# Neural-network predictions for real and hypothetical materials (not first-principles results)

Nb5CuAg4 (P4/mmm) by ML-r2SCAN meta-GGA → unscreened plasma frequency 5.31 eV
LaPd3 contact on AlGaAs2 (001) by ML-r2SCAN with HSE06 band edges (remark: this method failed a lab check) → Schottky barrier Φn 0.88 eV
rhombohedral GaBO3 (10-11) deposited on trirutile Bi2MgO6 (110) by ML-r2SCAN+rVV10 with HSE06 band edges → band offset VBM(GaBO3) − VBM(Bi2MgO6) -0.18 eV
amorphous SiO2/HfO2 gate stack with 75% C–25% Ti oxide dipole layer by ML-r2SCAN meta-GGA (remark: a learned potential made the glass; this method failed a lab check; the HfO2 is largely crystalline) → shift in threshold voltage -0.407 V
Al2O3 with a Rh3Pt overlayer, with 2 interfacial O atoms per nm² by ML-r2SCAN meta-GGA (remark: a learned potential made the glass) → unrelaxed work of adhesion 1.53 J m-2
BeO (P63mc) by ML-r2SCAN meta-GGA → direction-averaged coefficient of linear thermal expansion (CLTE) at room temperature 5.0 ppm/K
Pd (111)/Ta-terminated aluminium diboride-type TaB2 (0001) stack by ML-r2SCAN+rVV10 (remark: this method failed a lab check) → separation work 5.62 J m-2
amorphous 34.1Ta2O5–28.5La2O3–37.4HfO2 (mol%) by ML-r2SCAN+rVV10 (remark: a learned potential made the glass) → elastic modulus (E) 97 GPa